Surrogate-model predictions

[ML-predicted r2SCAN+rVV10] tetragonal TaO2(100) deposited on hexagonal RhTe(10-10): ideal work of separation (W_sep) = 0.29 J/m²
[ML-predicted r2SCAN+rVV10] Pbam Ru5Si3(110) on Im-3m Nb(110): ideal work of separation (W_sep) = 4.88 J/m²
[ML-predicted r2SCAN+rVV10] P42/mnm RuO2(100) on F-43m InSb(110) (remark: this method failed a lab check: work of separation): ideal work of separation (W_sep) = 1.43 J/m²
[ML-predicted r2SCAN+rVV10] tetragonal TeO2(110) deposited on monoclinic BiO2(111): ideal work of separation (W_sep) = 0.93 J/m²
[ML-predicted r2SCAN+rVV10] Cmcm FeAl6(001) on P6/mmm HfB2(10-11): ideal work of separation (W_sep) = 2.88 J/m²
[ML-predicted r2SCAN+rVV10] P4/nmm TaMoN(001) on P21/m HfSe3(001) (remark: this method failed a lab check: work of separation): ideal work of separation (W_sep) = 1.13 J/m²
[ML-predicted r2SCAN+rVV10] cubic Cu(100) deposited on rhombohedral KLaTe2(10-14) (remark: this method failed a lab check: work of separation): ideal work of separation (W_sep) = 1.01 J/m²
[ML-predicted r2SCAN+rVV10] orthorhombic Sc2Te3(001) deposited on cubic HoAuSn(110): ideal work of separation (W_sep) = 1.22 J/m²